A fitted model's guesses (not first-principles results)

compound	functional	valence offset (film less substrate) [eV]
hexagonal WSe₂(0001) with a tetragonal Ga₂AsP(100) [zincblende (110)] overlayer	ML-r²SCAN+rVV10 with HSE06 band edges	-0.17
cubic CsPbBr₃(110) with a c-BN(110) overlayer	ML-r²SCAN+rVV10 with HSE06 band edges	-2.25